Estimated by a model fitted to DFT

monoclinic HfO2, Cu interstitial and Cu at an interstitial site side by side | ML-estimated HSE06 (remark: shallow levels aren't counted) | transition level above valence band (0/-2): 5.13 eV